Rough figures, taken from calculations and perturbed at random

With approximate HSE06, we obtain for B on the Si site paired with P on the Si site in diamond cubic Si (space group Fd-3m) a binding energy (positive if they attract) (Fermi level at the valence band's top) of 0.31 eV.